Learned estimates of DFT results for possibly hypothetical materials.

Calculations on the Ga0.5Al0.5As–GaP heterointerface (substrate: GaAs0.25P0.75(110)) with ML-HSE06 + spin-orbit coupling (remark: this method failed a lab check) yield a valence band offset (Al0.5Ga0.5As relative to GaP) of 0.41 eV.
With ML-HSE06 + spin-orbit coupling, we obtain for the Ga0.4375In0.5625As–Hg0.4375Zn0.5Mg0.0625Se0.8125Te0.1875 heterointerface (substrate: GaSb(001)) (remark: this method failed a lab check) a valence band offset (In0.5625Ga0.4375As relative to Hg0.4375Zn0.5Mg0.0625Se0.8125Te0.1875) of 0.39 eV.
With ML-HSE06 + spin-orbit coupling, we obtain for the GaSb–In0.1875Al0.8125As0.25Sb0.75 heterointerface (substrate: Al0.5Ga0.5Sb(001)) (remark: this method failed a lab check) a valence band offset (GaSb relative to In0.1875Al0.8125As0.25Sb0.75) of 0.48 eV.
Calculations on the AlSb0.625As0.375–Cd0.8125Hg0.1875Se heterointerface (substrate: InP(001)) with ML-HSE06 + spin-orbit coupling (remark: this method failed a lab check) yield a valence band offset (AlAs0.375Sb0.625 relative to Hg0.1875Cd0.8125Se) of 0.80 eV.